compound; symmetry; case; theory; defect formation energy (no ionic relaxation) [eV]
barium diboride; P6/mmm, #191; neutral boron vacancy, B-rich; ML-r2SCAN; 1.84
Sr3Pt2Al2; Pbcm, #57; neutral aluminum vacancy, Al-rich; ML-r2SCAN; 2.03
Ba3ScSb3; P21/c; neutral Ba vacancy, Ba-rich; ML-r2SCAN+rVV10; 4.77
PbZr3O7; P21/m, #11; neutral oxygen vacancy, O-rich; ML-r2SCAN; 5.7
ordered AlSb0.5As0.5; I-42d, #122; neutral aluminum vacancy, Al-rich; ML-r2SCAN+rVV10; 3.99
Na2RhF6; P42/mnm, #136; neutral rhodium vacancy, Rh-rich; ML-r2SCAN; 13.0
C5H5AgO4; Pmmn, #59; neutral oxygen vacancy, O-rich; ML-r2SCAN; 5.2
nickel(II) metaphosphate; C2/c, #15; neutral phosphorus vacancy, P-rich; ML-r2SCAN; 15.4
SrGa4O7; P63/m; neutral Sr vacancy, Sr-rich; ML-r2SCAN; 11.5
KNa2O2; I41/amd, #141; neutral potassium vacancy, K-rich; ML-r2SCAN; 3.01
barium dicarbide; C2/c, #15; neutral carbon vacancy, C-rich; ML-r2SCAN; 3.05
Sr4CaMn2O6Se2; P-4m2, #115; neutral manganese vacancy, Mn-rich; ML-r2SCAN; 6.0
La2GeO4Se; Pbcm, #57; neutral selenium vacancy, Se-rich; ML-r2SCAN; 3.67
CuScAu; Pnma, #62; neutral scandium vacancy, Sc-rich; ML-r2SCAN; 3.18
Ca2GaZn5; Cmcm, #63; neutral gallium vacancy, Ga-rich; ML-r2SCAN; 1.49
Ti4ZrN3; P2/c; neutral Zr vacancy, Zr-rich; ML-r2SCAN; 4.89
Ba4Al2Te2S5; P4/mbm, #127; neutral aluminum vacancy, Al-rich; ML-r2SCAN+rVV10; 6.2
ZrFe6Ge4; R-3m; neutral Ge vacancy, Ge-rich; ML-r2SCAN; 2.12
GeSiAs2; Cmcm; neutral Si vacancy, Si-rich; ML-r2SCAN; 2.75
ordered AlP0.25As0.75; P-43m, #215; neutral phosphorus vacancy, P-rich; ML-r2SCAN+rVV10; 4.88
Be6Ni2W; I-4m2, #119; neutral tungsten vacancy, W-rich; ML-r2SCAN; 2.27
tantalum(II) oxide; P-6m2, #187; neutral tantalum vacancy, Ta-rich; ML-r2SCAN; 0.76
Nb2Rh; I4/mcm, #140; neutral rhodium vacancy, Rh-rich; ML-r2SCAN; 3.44
Ca2MnRu3B4; P-4m2, #115; neutral calcium vacancy, Ca-rich; ML-r2SCAN; 3.56
SrPt5Al2; Immm, #71; neutral platinum vacancy, Pt-rich; ML-r2SCAN; 2.04
Y4Mg7Ge6; C2/m; neutral Ge vacancy, Ge-rich; ML-r2SCAN; 2.74
Ba8As4Br3F; R-3m, #166; neutral fluorine vacancy, F-rich; ML-r2SCAN+rVV10; 6.0
BaPdIn5; P4/mmm; neutral In vacancy, In-rich; ML-r2SCAN; 0.88
Pb2Cu2O5; Pbam, #55; neutral oxygen vacancy, O-rich; ML-r2SCAN; 1.75
Bi2NiRhO6; P21/c, #14; neutral nickel vacancy, Ni-rich; ML-r2SCAN+U; 3.43
Zr6CoGa2; P-62m, #189; neutral gallium vacancy, Ga-rich; ML-r2SCAN; 3.37
Y4Co4Al; P2, #3; neutral aluminum vacancy, Al-rich; ML-r2SCAN; 2.39